Machine-learning estimates, not calculations

Formula; Functional; Remark; Ideal work of separation (W_sep) [J m-2]
CsCl-type YAg(111)/cubic GaSb(111)A stack; surrogate r2SCAN+rVV10; this method failed a lab check: work of separation; 2.2